Machine-learning estimates, not calculations

| crystal | space group | case | theory | migration barrier [eV] |
|---|---|---|---|---|
| aluminum arsenide | - | Be_i migration, charge state +2 | estimated DFT (r2SCAN) | 0.53 |
| cubic tantalum monocarbide | Fm-3m | lithium–vacancy pair moving on the carbon sublattice, rock-salt | ML-predicted DFT (r2SCAN) | 3.69 |
| aluminum nitride | - | phosphorus–vacancy pair moving on the nitrogen sublattice, charge state -1 | surrogate DFT (r2SCAN) | 4.78 |
| zinc(II) oxide | - | C_i migration, charge state 0 | ML-DFT (r2SCAN) | 1.48 |
| zinc(II) selenide | - | Hf_i migration, charge state +4 | ML-predicted DFT (r2SCAN) | 1.71 |
| orthorhombic hafnia | Pca21 | iron–vacancy pair moving on the hafnium sublattice, polar orthorhombic, charge state 0 | estimated DFT (r2SCAN) | 2.74 |
| hexagonal silicon nitride | P63/m | Cd_i migration, β-phase, charge state 0 | estimated DFT (r2SCAN) | 0.09 |
| cubic boron arsenide | F-43m | interstitial vanadium diffusion, zinc-blende, charge state +1 | ML-predicted DFT (r2SCAN) | 2.48 |
| cubic silicon carbide | F-43m | scandium–vacancy pair moving on the carbon sublattice, 3C, charge state +3 | surrogate hybrid DFT (HSE06) | 5.2 |
| germanium | - | Hf_i migration, charge state +1 | ML-estimated DFT (r2SCAN) | 1.82 |
| monoclinic aluminum oxide | C2/m | C_i migration, θ-phase, charge state 0 | ML-DFT (r2SCAN) | 1.53 |
| cadmium telluride | - | Se_i migration, charge state 0 | ML-estimated DFT (r2SCAN) | 0.64 |